* Si₃₄H₃₀N₂MgO₁₂ (No. 2): ML-r2SCAN+rVV10 shifted to the HSE06 gap efficiency of an ideal solar cell 0.5 μm thick by direct absorption 7.0 %